Estimates, from a fitted model

Nominal ML-estimated electron effective mass of AgErS2: 0.54 m₀